ML estimates for materials that may not exist (not first-principles results).

ML-DFT-r2SCAN predicts that YPt3 deposited on AlGaN2(10-10) has an areal energy density of the interface of 1.14 J m-2.
ML-DFT-r2SCAN gives RuO2 deposited on Si(111) an areal energy density of the interface of -5.33 J m-2.
ML-DFT-r2SCAN gives Zr2Ag on H-terminated diamond(001) an areal energy density of the interface of 1.58 J m-2.
ML-DFT-r2SCAN predicts that YZn on 3C-SiC(110) has an areal energy density of the interface of 1.50 J m-2.
ML-DFT-r2SCAN gives HfIr3 deposited on AlGaAs2(110) an areal energy density of the interface of 0.73 J m-2.
ML-DFT-r2SCAN predicts that CrB deposited on InP(110) has an areal energy density of the interface of 1.92 J m-2.
ML-DFT-r2SCAN gives YB2 deposited on BAs(001) an areal energy density of the interface of 0.88 J m-2.
ML-DFT-r2SCAN gives CaSi deposited on c-BN(001) an areal energy density of the interface of 3.31 J m-2.
ML-DFT-r2SCAN gives PdSi on O-terminated diamond(001) an areal energy density of the interface of -1.92 J m-2.
ML-DFT-r2SCAN gives ZrGe2 deposited on AlAs(001) an areal energy density of the interface of 0.34 J m-2.
ML-DFT-r2SCAN predicts that PdBi2 deposited on N-terminated diamond(100) has an areal energy density of the interface of 3.92 J m-2.
ML-DFT-r2SCAN predicts that TaIr deposited on Ga2AsSb(001) has an areal energy density of the interface of 1.12 J m-2.